# Surrogate-model predictions (not calculations)

formula  symmetry  method  remark  result
amorphous Ni70N13P17  -  ML-r2SCAN  a learned potential made the glass; the modulus is about 15% above a fully relaxed glass's  Young's modulus of elasticity 121 GPa
AlCaBS4  Ama2  ML-r2SCAN  -  effective mass of electrons 0.72 mₑ